crystal & method & grain boundary segregation free energy [eV] \\
\hline
Ru host with In solute at T = 800 K & ML-r2SCAN & -0.7 \\
Co host with As solute at T = 750 K & ML-r2SCAN & -0.6 \\
B solute in hcp Co at 850 K & ML-r2SCAN & -1.3 \\
Ir in Ti at 700 K & ML-r2SCAN & -0.5 \\
Al host with Pd solute at T = 400 K & ML-r2SCAN & -0.4 \\
Ag host with Mg solute at T = 800 K & ML-r2SCAN & -0.1 \\
Hf in Al at 700 K & ML-r2SCAN & -0.3 \\
Se in Pd at 400 K & ML-r2SCAN & -0.8 \\